# Values estimated by a neural network for real and hypothetical materials

Crystal & Theory & Remark & Formation energy per atom (ΔE_f) [eV/atom] \\
\hline
amorphous Ge25S9Te66 & ML-r2SCAN+D3 & a learned potential made the glass & 0.03 \\
amorphous Si0.86Al0.14OxNy (N/(N+O) = 0.3) & ML-r²SCAN & a learned potential made the glass & -2.28 \\
amorphous As9Ge31Se23Te37 & ML-r2SCAN+D3 & a learned potential made the glass & 0.00 \\
amorphous S62Se4Si34 & ML-r2SCAN+D3 & a learned potential made the glass & -0.61 \\
amorphous Si33Te67 & ML-r2SCAN+D3 & a learned potential made the glass & 0.01 \\
amorphous Ga7Se60Si33 & ML-r2SCAN+D3 & a learned potential made the glass & -0.38 \\
amorphous Mg52Se48 oxide & ML-r²SCAN & a learned potential made the glass & -2.19 \\
amorphous Sb31Se28Te41 & ML-r2SCAN+D3 & a learned potential made the glass & -0.06 \\
amorphous Si0.58Y0.24Sr0.14Ti0.04O1.74 & ML-r²SCAN & a learned potential made the glass & -3.22 \\
amorphous Si0.44Ta0.23La0.2Ti0.13O2.015 & ML-r²SCAN & a learned potential made the glass & -3.12 \\
amorphous Sc$_{2}$O$_{3}$/La$_{2}$O$_{3}$-doped SiO$_{2}$ (7.7 mol% Sc$_{2}$O$_{3}$ and 2.8 mol% La$_{2}$O$_{3}$) & ML-r²SCAN & a learned potential made the glass & -3.04 \\
amorphous Ge19Si19Se40Te22 & ML-r2SCAN+D3 & a learned potential made the glass & -0.17 \\
amorphous La0.55Si0.36Y0.09OxNy (N/(N+O) = 0.25) & ML-r²SCAN & a learned potential made the glass & -2.93 \\
amorphous Si0.53La0.39Ta0.08O1.845 & ML-r²SCAN & a learned potential made the glass & -3.27 \\
amorphous Si0.44Al0.43Y0.13O1.72 & ML-r²SCAN & a learned potential made the glass & -3.12 \\
amorphous Al0.41Si0.33Mg0.26O1.535 & ML-r²SCAN & a learned potential made the glass & -3.00 \\
amorphous Si0.97Ti0.03OxNy (N/(N+O) = 0.06) & ML-r²SCAN & a learned potential made the glass & -2.79 \\
amorphous Sb34As7Ge6Se53 & ML-r2SCAN+D3 & a learned potential made the glass & -0.13 \\
amorphous Si0.68Sc0.26Ti0.06O1.87 & ML-r²SCAN & a learned potential made the glass & -3.10 \\
amorphous Si0.63Sr0.33Sc0.04OxNy (N/(N+O) = 0.12) & ML-r²SCAN & a learned potential made the glass & -2.86 \\
amorphous As47Ge5Se48 & ML-r2SCAN+D3 & a learned potential made the glass & -0.01 \\
amorphous Ga16Si33Te30Se21 & ML-r2SCAN+D3 & a learned potential made the glass & -0.18 \\
amorphous As14Se43Te43 & ML-r2SCAN+D3 & a learned potential made the glass & 0.06 \\
amorphous As14Ga19Ge23S44 & ML-r2SCAN+D3 & a learned potential made the glass & -0.32 \\